Machine-learning estimates, not calculations

estimated r2SCAN+rVV10 gives P4/mmm CoPt(101) on I4/mmm In(101) a separation work of 2.28 J/m2. estimated r2SCAN+rVV10 predicts that V(110) on LiTaO3(11−20) (lithium niobate structure) (remark: this method failed a lab check: a work of adhesion's change between two substrates) has an ideal work of separation (W_sep) of 2.83 J/m2.